These calculated values have been blurred a little, so none is exact.

According to approximate r2SCAN (Ansatz, unrelaxed), the impurity segregation energy from the bulk for substitutional B on Ge site 3, coordinated by 1 Ti, 2 Ge and 1 Si, in atomic layer 1 of the Si0.5Ge0.5/amorphous Ti0.33(Si,Ge)0.67 interface (sample 2) equals about 0.32 eV.
For a system consisting of strontium in nickel at 700 K, the approximate DFT-r2SCAN E_seg at the most stable site is -2.2 eV.
As for a substitutional In impurity at the Ga site complexed with a substitutional Li impurity at the Ga site in α-GaN, the charge-state transition level (0/−1) under the CBM with approximate DFT-HSE06 comes out at about 2.85 eV.
For reference, the approximate DFT-r2SCAN energy change on moving the impurity from the main interface site to the Si site in the first atomic layer of Si0.75Ge0.25 for carbon occupying Ge or Si lattice sites at the interface of Si0.75Ge0.25 on (110)-oriented silicon (1.19×10¹⁴ per cm²) (remark: the alloy is an ordered stand-in) is about 0.07 eV.
Our approximate HSE06 with spin–orbit coupling estimate of the E_v(GaP) - E_v(GaAs0.0625P0.875Sb0.0625) for the interface of GaP with GaAs0.0625P0.875Sb0.0625, (001) orientation, at the in-plane lattice constant of GaP is about -0.11 eV.
The approximate DFT-r2SCAN data give the E_bind of the vacancy-impurity complex (attractive if > 0) for Re migration by the vacancy mechanism in Nb (Im-3m, bcc, on Nb's site, paired with a vacancy of Nb) as 0.08 eV.
Turning to the interface of Si1−xGex (x = 0.90625) with Si1−xGex (x = 0.5), (001) orientation, at the in-plane lattice constant of Si0.5Ge0.5, the approximate HSE06 with spin–orbit coupling E_v(Si0.09375Ge0.90625) - E_v(Si0.5Ge0.5) amounts to about 0.28 eV.
The table lists the approximate DFT-r2SCAN E_mig for 3D diffusion for C_i migration in fcc Au (Fm-3m, cubic) as about 0.7 eV.
